Estimates for ideal, clean interfaces

| Crystal | Method | Remark | W_sep [J/m2] |
|---|---|---|---|
| Mo3Al2C(100)/Mo3Si(100) stack | ML-predicted r²SCAN+rVV10 | - | 5.21 |
| P4132 Mo3Al2C(100) on Fm-3m ErSb(100) | ML-predicted r²SCAN+rVV10 | - | 2.29 |
| tetragonal YSi2(103)/TlBiS2(10-14) stack | ML-predicted r²SCAN+rVV10 | this method failed a lab check: work of separation | 0.77 |
| Ti2GaN(0001)/ZnCr2O4(111) stack | ML-predicted r²SCAN+rVV10 | this method failed a lab check: work of separation | 3.51 |
| Fm-3m Pd(110) on Pm-3n Mo3Si(100) | ML-predicted r²SCAN+rVV10 | - | 4.92 |
| PtIn2(111)/Ta5N6(0001) stack | ML-predicted r²SCAN+rVV10 | - | 2.24 |
| film of Ir(001) on X1 oxyorthosilicate-structured La2SiO5(−101) | ML-predicted r²SCAN+rVV10 | this method failed a lab check: a work of adhesion's change between two substrates | 1.28 |
| V3Si(111)/CaI2(0001) stack | ML-predicted r²SCAN+rVV10 | this method failed a lab check: work of separation | 0.4 |
| hexagonal MoS2(0001)/Te2O5(100) stack | ML-predicted r²SCAN+rVV10 | - | 0.45 |
| Ti2O(0001)/La2O2S(01-11) stack | ML-predicted r²SCAN+rVV10 | this method failed a lab check: work of separation | 1.85 |
| Pnma TiSi(001) on Fd-3m YRh2(110) | ML-predicted r²SCAN+rVV10 | - | 3.68 |
| PbTe(110)/Cu2SiS3(010) stack | ML-predicted r²SCAN+rVV10 | - | 0.46 |
| I41md NbP(103) on Pnma Cr3C2(001) | ML-predicted r²SCAN+rVV10 | - | 3.75 |
| Pd13Te3(111)/BaAl2O4(0001) stack | ML-predicted r²SCAN+rVV10 | this method failed a lab check: work of separation | 1.5 |
| film of Ba(110) on rock salt-structured CaO(001) | ML-predicted r²SCAN+rVV10 | this method failed a lab check: a work of adhesion's change between two substrates | 0.42 |
| Pt3Si(10-1)/Bi2O2Se(103) stack | ML-predicted r²SCAN+rVV10 | this method failed a lab check: work of separation | 1.37 |